Estimates for ideal, clean interfaces

According to ML-estimated r²SCAN+rVV10, Fm-3m ZrC(100) on Pm-3m BaNbO3(100) has a work per unit area to separate the interface into two free surfaces of 1.75 J/m^2.
At the ML-estimated r²SCAN+rVV10 level, YGa2 (10-11) (P6/mmm) covered by Gd2BiO2 (101) (I4/mmm) shows a work per unit area to separate the interface into two free surfaces of 1.37 J/m^2.
At the ML-estimated r²SCAN+rVV10 level, ZnO (10-10) (P63mc) covered by KO (010) (Cmce) shows a work per unit area to separate the interface into two free surfaces of 0.82 J/m^2.
At the ML-estimated r²SCAN+rVV10 level, Ga2O3 (100) (C2/m) covered by ZrIr3 (110) (Pm-3m) (remark: this method failed a lab check: work of separation) shows a work per unit area to separate the interface into two free surfaces of 1.63 J/m^2.
According to ML-estimated r²SCAN+rVV10, LaZn (110) (Pm-3m) covered by Ni2Si (100) (Pnma) has a work per unit area to separate the interface into two free surfaces of 3.38 J/m^2.
At the ML-estimated r²SCAN+rVV10 level, P-421c Pd4Se(110) on Pnma Ir2Si(001) shows a work per unit area to separate the interface into two free surfaces of 3.52 J/m^2.
At the ML-estimated r²SCAN+rVV10 level, PtAs2 (110) (Pa-3) covered by CaCl2 (010) (Pnnm) shows a work per unit area to separate the interface into two free surfaces of 0.69 J/m^2.
According to ML-estimated r²SCAN+rVV10, Ca3Ti2O7 (100) (Cmc21) covered by YN (100) (Fm-3m) has a work per unit area to separate the interface into two free surfaces of 0.86 J/m^2.